Rough figures, taken from calculations and perturbed at random.

The approximate r²SCAN+rVV10 with HSE06 band edges CBO (ZrS2 − PtSe2) for the 2D heterostructure zirconium disulfide/platinum diselenide is about -1.00 eV.
With approximate r²SCAN, the E_rel (lowest found at r = 4.52 Å, q = -1, zero at the nearest pair) for the Al-Ge pair (Al_Si–Ge_Si) in elemental silicon (Si) is -0.11 eV.
Checked the approximate HSE06 (0/2-) CTL below the CBM for the F-vacancy pair (F_O–V_La) in hexagonal lanthanum(III) oxide (remark: the host may rearrange around F_O–v_La(0); F_O–v_La can rearrange into a lower defect) and got about 3.09 eV.
The approximate HSE06 result for the barrier to migration in the [0 0 1] direction of P_i migration in trisilicon tetranitride (Si3N4) (P6_3/m, β-phase, singly positive) is 0.7 eV.
As for Cl_i at the Al0.5Ga0.5As/GaAs(001) heterointerface (incorporated dose: 1.56x10^14 at/cm2), the band offset shift (Al0.5Ga0.5As − GaAs) with approximate HSE06 comes out at 0.04 eV.
With exchange and correlation described by approximate HSE06, the binding energy (neutral defects, positive = bound) for the Be-Be pair (Be_B–Be_B) in cubic boron monoarsenide is 0.43 eV.
